Rough figures, taken from calculations and perturbed at random

Calculations on substitutional C on the O site in the first coordination shell of the Ga_Si substitutional defect in alpha-quartz SiO2 (space group P3221) with approximate HSE06 (remark: C_O–Ga_Si can rearrange into a lower defect) yield a binding energy (positive if they attract) (between neutral defects) of 2.4 eV.